Note: every value here is a machine-learned estimate of the named method's result; none was calculated or measured. Some random noise has been added.

Density functional theory with ML-predicted r2SCAN puts the interfacial dopant segregation energy for the W (bcc)/Si(110) heterointerface hosting a substitutional Ga atom (remark: an idealized interface) at -0.6 eV.
The ML-predicted r2SCAN result for the best-site segregation energy (interface minus semiconductor interior) of a substitutional P atom located at the Si(001)/Mg boundary (remark: an idealized interface) is -1.84 eV.
[ML-predicted r2SCAN] The interface segregation energy (lowest-energy interface site minus semiconductor bulk site) for Al at an interstitial site at the interface of Tl (hcp) on Ge(110) (remark: an idealized interface) is -2.4 eV.
Our ML-predicted r2SCAN estimate of the segregation energy for the Te-on-Ge substitution at the Ge(001) face beneath a layer of Zn (hcp) (remark: an idealized interface) is -2.35 eV.
The predicted interfacial dopant segregation energy for Ni at an interstitial site at the interface that Si(110) forms with Ru (hcp) (remark: an idealized interface), using ML-predicted r2SCAN, is about -1.32 eV.
Applied to Se at a site normally held by Si at the interface between LaGe (relaxed from COD 7222537) and SiGe(001) (remark: an idealized interface), ML-predicted r2SCAN gives the segregation energy (negative when the best interface site is more stable than a site inside the semiconductor) as about -1.8 eV.
What does ML-predicted r2SCAN give for the segregation energy (dopant energy at the best interface site minus that inside the semiconductor) of O at an interstitial site at the junction of Zr2Si and SiGe(001) (remark: an idealized interface)? about -2.39 eV.
We report the ML-predicted r2SCAN bulk-to-interface transfer energy (dopant energy at the best interface site minus that in the semiconductor) for an interface between Ti3Sb (relaxed from COD 1531827) and Si(001) containing the Ag_i defect (remark: an idealized interface) as about -1.47 eV.
